Rough figures, taken from calculations and perturbed at random.

This section concerns Al3Ta on amorphous Al2O3 (remark: a learned potential made the glass), whose work of separation W_sep without relaxation in approximate r²SCAN is about 1.7 J/m^2.
Approximate r²SCAN predicts the (0/−) CTL above the VBM for Y on Hf's site in HfZrO4 (Pc, an ordered alloy) to be 0.0 eV.
As for substitutional As at the Ge site with 8 Ti and 1 Si neighbours (site 7) in the amorphous layer of the a-Ti0.62(Si,Ge)0.38/Si0.5Ge0.5 contact (sample 1), the dopant segregation energy referenced to the bulk with approximate r2SCAN (VASP, relaxed) comes out at -1.62 eV.
For substitutional B on the Ga or In site at the In0.25Ga0.75As/GaAs(001) heterointerface (1.56×10¹⁴/cm²), the change in band lineup (In0.25Ga0.75As minus GaAs) expected from approximate r²SCAN is 0.02 eV.
As for C on O's site next to F on O's site in monoclinic HfO2 (P21/c) (remark: C_O–F_O(+5) may not be converged), the (5+/4+) CTL below the CBM with approximate HSE06 comes out at 3.36 eV.
Property: (3+/2+) CTL above the VBM; system: the (H_i–N_O) defect complex in beta-Ga2O3; approximate HSE06 value: about 0.6 eV.
The approximate HSE06 data give the 3D migration energy barrier Em for interstitial chlorine (Cl_i) diffusion in fluorite-type CaF2 (charge state +1) as about 0.9 eV.
Going by approximate r2SCAN+rVV10, the ideal work of separation (unrelaxed) for gallium(II) sulfide monolayer/PdBi2 should be 0.61 J/m^2.
Q: What is the approximate r2SCAN with HSE06 band edges n-SBH for the TiRu/zinc oxide (0001) metal-semiconductor junction (remark: this method failed its lab check)? A: -0.96 eV.
The value we adopt for the approximate r²SCAN free energy of grain boundary segregation of a solid solution of niobium in aluminum at a temperature of 500 K is about -0.3 eV.
In the case of Pd migration by the vacancy mechanism in Rh (Fm-3m, fcc, on Rh's site, paired with a vacancy of Rh), the 3D migration energy barrier Em from approximate r²SCAN is about 1.80 eV.
Within approximate r²SCAN, the energy of the highest saddle point for an impurity jump for vacancy-assisted diffusion of substitutional nitrogen on oxygen sites in hexagonal La2O3 (charge state -1) (remark: At the highest saddle the closed shell isn't the lowest electronic state) comes to about 1.83 eV.
Within approximate HSE06, the binding energy (energy cost of separating the pair) for neutral pair from neutral constituents for the (O_As–O_As) defect complex in ZB GaAs (remark: the host may rearrange around O_As–O_As(0)) comes to about 1.50 eV.
Modelling yttrium scandate (110) on SrCu2O2(100) with approximate r2SCAN+rVV10 with HSE06 band edges, one finds that the band offset CBM(YScO3) − CBM(SrCu2O2) is 1.58 eV.
For reference, the approximate HSE06 change in band lineup (In0.25Ga0.75N minus GaN) for Mn in place of Ga or In at the interface of In0.25Ga0.75N on GaN(0001) (2.85×10¹⁴ per cm²) (remark: a nearly equal site gives another shift) is about 0.15 eV.
The E(solute at interface) − E(solute in bulk In0.5Al0.5P) obtained with approximate r²SCAN for Mg substituting for Al, Ga or In at the In0.5Al0.5P/In0.5Ga0.5P(001) interface (0.78×10¹⁴/cm²) is -0.2 eV.
